Estimates for ideal, clean interfaces

| compound | theory | remark | ideal work of separation [J/m^2] |
|---|---|---|---|
| cubic copper tantalum sulfide (100)/tetragonal zinc germanium phosphide (100) stack | ML-predicted r2SCAN+rVV10 | - | 0.86 |
| cubic actinium dihydride (111)/tetragonal NbPd3(101) stack | ML-predicted r2SCAN+rVV10 | - | 2.72 |
| hexagonal molybdenum mononitride (11-20)/cubic iridium(110) stack | ML-predicted r2SCAN+rVV10 | - | 4.33 |
| orthorhombic Pd7Se4(010)/trigonal BaMg2P2(10-11) stack | ML-predicted r2SCAN+rVV10 | this method failed a lab check: work of separation | 1.73 |
| hexagonal carbon(0001)/orthorhombic magnesium silicon nitride (120) stack | ML-predicted r2SCAN+rVV10 | this method failed a lab check: work of separation | 0.45 |
| body-centered tetragonal indium(110)/wurtzite-derived Mg2PN3(100) stack | ML-predicted r2SCAN+rVV10 | this method failed a lab check: work of separation | 0.72 |
| Pm-3m Pd3Sn(110) on Cmcm LaRh(010) | ML-predicted r2SCAN+rVV10 | - | 3 |
| hcp osmium(10-11)/orthorhombic cobalt digermanide (201) stack | ML-predicted r2SCAN+rVV10 | - | 4.1 |
| cubic Laves phase HfMo2(100)/cubic lutetium monosulfide (100) stack | ML-predicted r2SCAN+rVV10 | - | 2.82 |
| CuAu(101)–aluminum nitride (10−10) interface | ML-predicted r2SCAN+rVV10 | this method failed its lab check | 1.93 |
| hexagonal YGa2(11-20)/rhombohedral aluminum fluoride (0001) stack | ML-predicted r2SCAN+rVV10 | this method failed a lab check: work of separation | 0.98 |
| tetragonal zirconium monosulfide (001)/cubic calcium selenide (100) stack | ML-predicted r2SCAN+rVV10 | this method failed a lab check: work of separation | 0.43 |
| face-centered cubic nickel(110)/orthorhombic antiperovskite Sr3SiO(100) stack | ML-predicted r2SCAN+rVV10 | this method failed a lab check: work of separation | 1.98 |
| orthorhombic titanium monosilicide (210)/bcc molybdenum(100) stack | ML-predicted r2SCAN+rVV10 | - | 4.06 |
| R-3m Sb(0001) on P63/mmc BaNiO3(10-10) | ML-predicted r2SCAN+rVV10 | this method failed a lab check: work of separation | 0.31 |
| Ir(001) on Y-ended YB2(0001) (aluminium diboride structure) | ML-predicted r2SCAN+rVV10 | this method has passed no lab check, and failed one on pairs that react | 5.28 |
| hexagonal ScAl3C3(0001)/cubic calcium oxide (100) stack | ML-predicted r2SCAN+rVV10 | - | 1.47 |
| I4/mmm In(001) on Ia-3d Y3Al5O12(110) | ML-predicted r2SCAN+rVV10 | this method failed a lab check: work of separation | 1.26 |
| C-type gadolinium oxide (110)/tetragonal Ga2AsP(112) [zincblende (110)] stack | ML-predicted r2SCAN+rVV10 | - | 1.27 |
| hexagonal YCu5(10-10)/anti-ThCr2Si2-type Gd2BiO2(001) stack | ML-predicted r2SCAN+rVV10 | - | 2.4 |
| rhombohedral boron subarsenide (0001)/rhombohedral boron subphosphide (0001) stack | ML-predicted r2SCAN+rVV10 | - | 6.38 |
| P6/mmm ZrB2(0001) on P63/mmc InSe(0001) | ML-predicted r2SCAN+rVV10 | this method failed a lab check: work of separation | 1.99 |
| orthorhombic IrGe(011)/orthorhombic Te2SO7(010) stack | ML-predicted r2SCAN+rVV10 | this method failed a lab check: work of separation | 0.32 |
| MAX-phase Ti2GaN(10-10)/hexagonal AuSn(10-11) stack | ML-predicted r2SCAN+rVV10 | - | 1.68 |
| cubic iridium(110)/orthorhombic zirconium pentatelluride (021) stack | ML-predicted r2SCAN+rVV10 | - | 2.53 |
| cubic yttrium phosphide (100)/trigonal lanthanum oxysulfide (01-11) stack | ML-predicted r2SCAN+rVV10 | this method failed a lab check: work of separation | 1.19 |
| P-3m1 HfTe2(0001) on P21/m TaSe3(10-1) | ML-predicted r2SCAN+rVV10 | - | 0.24 |
| Fm-3m Al(110) on P4/mmm CoPt(001) | ML-predicted r2SCAN+rVV10 | - | 4.97 |
| B2 VTc(110)/tetragonal strontium molybdate (001) stack | ML-predicted r2SCAN+rVV10 | this method failed a lab check: work of separation | 1.52 |
| hexagonal cadmium(10-10)/CdSb-type zinc monoarsenide (010) stack | ML-predicted r2SCAN+rVV10 | this method failed a lab check: work of separation | 1.03 |
| Td-WTe2(001)/monoclinic HgCdO2(100) stack | ML-predicted r2SCAN+rVV10 | this method failed a lab check: work of separation | 0.42 |
| orthorhombic scandium monosilicide (010)/hexagonal Nb2AlC(0001) stack | ML-predicted r2SCAN+rVV10 | - | 3.14 |